Estimates, from a fitted model

Table. ML-estimated temperature of fusion [K].
PPt3 1361
BaCuPb3Cl10 777
In2Ge 440
AgSbAs6Se11 696
Pd7TiO16 1378
Rb3La2Cl9 939
NF5 108
Cs3BaTbI2Br6 1029